Approximate values: calculated results with some random noise added.

Approximate r²SCAN with HSE06 band edges | the Yb<sub>3</sub>Si<sub>5</sub>/GaAs(001) interface (remark: this method failed a lab check: a barrier's change between two contacts on one III–V crystal; this method failed a lab check: a barrier's change between two nitrides or other such compounds on Si or Ge) | p-type barrier height | 1.00 eV
If you need the site energy when replacing gallium in the interior of In<sub>0.5</sub>Ga<sub>0.5</sub>P, with the main interface site taken as zero for B substituting for Al, Ga or In at the In<sub>0.5</sub>Al<sub>0.5</sub>P/In<sub>0.5</sub>Ga<sub>0.5</sub>P(001) interface (at a coverage of 1.55 × 10¹⁴ atoms cm⁻²), approximate HSE06 gives 0.00 eV.
Evaluating the intergranular segregation free energy for the Cu host with Fe solute at T = 450 K with approximate r2SCAN gives -0.29 eV.
For a complex of a W dopant on a Hf site and a La dopant on a Zr site (W<sub>Hf</sub>–La<sub>Zr</sub>) in monoclinic ordered Hf<sub>0.5</sub>Zr<sub>0.5</sub>O<sub>2</sub> (Pc, ordered alloy structure), we find the approximate HSE06 (-1/-2) thermodynamic transition level above the valence band edge to be 5.2 eV.
Approximate r2SCAN puts the three-dimensional migration energy for diffusion of interstitial Ag in diamond-cubic C (Fd-3m, neutral, unpaired electrons: 3) (remark: If the spin changes on the way, to 1 unpaired electrons, the barrier in r2SCAN could be as low as 4.51 eV; If the spin changes on the way, to 1 unpaired electrons, the barrier in HSE06 could be as low as 4.36 eV) at 6.36 eV.
For the solute-vacancy binding energy (positive = attractive) for diffusion of Cu-site Ta via Cu vacancies in Cu, the approximate r2SCAN value is 0.01 eV.
In the case of Te replacing As at the interface between Al<sub>0.25</sub>Ga<sub>0.75</sub>As and the GaAs(001) substrate (at a coverage of 1.56 × 10¹⁴ atoms cm⁻²), the energy to transfer the dopant from the GaAs interior to the interface from approximate r2SCAN is 0.01 eV.
Next is P42/mnm IrO2(100) on Fd-3m MgAl2O4(110) (remark: this method failed a lab check: a barrier's change between two metals on one substrate), where approximate r²SCAN+rVV10 with HSE06 band edges puts the p-type barrier height at about 2.4 eV.
The short answer is that the approximate LDA (VASP, mesh ang: 32) segregation energy per defect for a Σ9(114) grain boundary in Co (structure 2) with C at interstitial sites 1 and 3 is about -0.37 eV.
Density functional theory with approximate HSE06 puts the binding energy of the complex for neutral pair from neutral constituents (isolated defects minus complex) for a complex of a F dopant on an O site and a F dopant on an O site (F<sub>O</sub>–F<sub>O</sub>) in MgO at about -0.01 eV.
With approximate HSE06+SOC, the E<sub>v</sub>(Al<sub>0.4375</sub>Ga<sub>0.5625</sub>As) - E<sub>v</sub>(MgS) for the Al<sub>x</sub>Ga<sub>1−x</sub>As (x = 0.4375)/MgS interface, pseudomorphic on GaAs(110) is 2.49 eV.
With exchange and correlation described by approximate HSE06+SOC, the E<sub>v</sub>(GaAs<sub>0.8125</sub>P<sub>0.1875</sub>) - E<sub>v</sub>(GaAs<sub>0.4375</sub>P<sub>0.5625</sub>) for the GaAs<sub>1−x</sub>P<sub>x</sub> (x = 0.1875)/GaAs<sub>1−x</sub>P<sub>x</sub> (x = 0.5625) interface, pseudomorphic on GaAs(110) is 0.08 eV.
The (-3/-4) thermodynamic transition level below the conduction band edge for Si on N's site next to Ti on Si's site in beta-Si3N4 (P63/m) (remark: some electrons of Si_N–Ti_Si(-3) may be the host's own; some electrons of Si_N–Ti_Si(-4) may be the host's own; Si_N–Ti_Si(-4) may not be converged), according to approximate HSE06, is about 0.2 eV.
Using approximate LDA (Quantum ESPRESSO, on a learned potential's structure), we find that the segregation energy per defect for a Σ5(210) grain boundary in Cu with S in hole 1, in a 2-fold cell is about -0.83 eV.
Within the approximate r2SCAN approximation, the E<sub>a</sub> for diffusion for diffusion of Nb-site In via Nb vacancies in Nb takes the value 2.7 eV.
Evaluating the E<sub>seg</sub> (bulk → site) for P in a void of the film (site 1, with 3 Ti and 6 Si as neighbours) at a contact of amorphous Ti0.50Si0.50 on Si, wide sample 1 with approximate r²SCAN (VASP, relaxed) gives 0.38 eV.
If you need the binding energy of the complex for neutral pair from neutral constituents (isolated defects minus complex) for a complex of interstitial H and a C dopant on a B site (H<sub>i</sub>–C<sub>B</sub>) in cubic BN (F-43m), approximate HSE06 gives 4.36 eV.
